Predictions of a model fitted to DFT

Task: estimate the ML-r2SCAN with HSE06 band edges result for Ni3Al on ZnO(000-1) (remark: this method failed a lab check).
Answer: electron barrier -0.1 eV

Q: What does ML-HSE06 with spin–orbit coupling give for the Ge<sub>0.75</sub>Si<sub>0.25</sub>/Ge<sub>0.28125</sub>Si<sub>0.71875</sub> heterojunction, strained to Si (001) (remark: this method failed a lab check)?
A: The hole barrier from the first layer into the second is 0.5 eV.

Q: What does ML-r²SCAN give for a Sc<sub>7</sub>SnTe<sub>5</sub>Se<sub>6</sub>(2-1-13) slab in R-3, #148?
A: The work function is 4.6 eV.

Q: What does ML-r²SCAN give for YAuAg4 in P42?
A: The predicted band gap is 0.0 eV.

Q: What does ML-r²SCAN give for La<sub>2</sub>BiTaO<sub>7</sub> in C222<sub>1</sub>, #20?
A: The hole mass is 1.7 m_e.

Task: estimate the ML-r2SCAN with HSE06 band edges result for the Br<sub>S</sub> defect in Cu<sub>2</sub>HgSiSe<sub>3</sub>S in Cm, #8 (optimal growth conditions for forming the defect) (remark: further charges may be stable).
Answer: formation energy with Fermi level in mid gap 0.7 eV

Q: What does ML-r²SCAN give for a Co<sub>2</sub>TaAl(0001) slab in P6<sub>3</sub>/mmc, #194?
A: The work function is 4.2 eV.

Q: What does ML-r²SCAN give for the V<sub>Hf</sub><sup>0</sup> defect in Hf<sub>2</sub>C in P4<sub>2</sub>/mnm, #136 (Hf-rich limit)?
A: The formation energy is 5.0 eV.

Task: estimate the ML-r²SCAN result for MoCrCu<sub>6</sub> in P-6m2, #187.
Answer: plasma frequency 3.1 eV

Q: What does ML-r²SCAN give for K<sub>8</sub>Hf<sub>5</sub>Bi<sub>15</sub>O<sub>12</sub> in P1, #1?
A: The predicted band gap is 0.0 eV.

Q: What does ML-r²SCAN give for a Mg<sub>2</sub>Er/diamond(110) Schottky contact?
A: The interface energy is 3.1 J/m².

Q: What does an ML model of the study of adsorption in HSE06+D4 (starting from r2SCAN's structures) give for a Zr<sub>8</sub>C<sub>4</sub>As<sub>3</sub>(130) slab in C2/m, #12?
A: The adsorption energy of OH by HSE06+D4 is -2.1 eV.